Estimated by a model fitted to DFT

At the ML-HSE06 level, a complex of a single O interstitial and a single Na interstitial at nearest-neighbour separation in monoclinic HfO2 shows a binding energy of the neutral pair of 3.27 eV.
According to surrogate r2SCAN, Al_i in charge state -1 in α-quartz SiO2 has a kinetic barrier to long-range diffusion of 1.48 eV.